Values estimated by a neural network for known or invented materials.

ML-r2SCAN with hybrid band edges run on a-Nb0.7Si0.3O2.01N0.22/GaN stack (remark: a learned potential made the glass; this method failed a lab check) finished: ΔEc (Nb0.7Si0.3O2.01N0.22 relative to GaN) = 0.9 eV